Surrogate-model predictions

- CuAl2 (101) (I4/mcm) with a Zr5Te4 (110) (I4/m) overlayer: ML-estimated r2SCAN+rVV10 ideal work of separation (W_sep) 1.1 J/m2
- CaSO4 (100) (Cmcm) with an Ag2GeS3 (110) (Cmc21) overlayer: ML-estimated r2SCAN+rVV10 ideal work of separation (W_sep) 0.3 J/m2
- P63/mmc PtSn(10-10) on Pnma LaScO3(100): ML-estimated r2SCAN+rVV10 (remark: this method failed a lab check: work of separation) ideal work of separation (W_sep) 1.1 J/m2
- HfSe2 (0001) (P-3m1) with a MoP2 (010) (Cmc21) overlayer: ML-estimated r2SCAN+rVV10 (remark: this method failed a lab check: work of separation) ideal work of separation (W_sep) 0.3 J/m2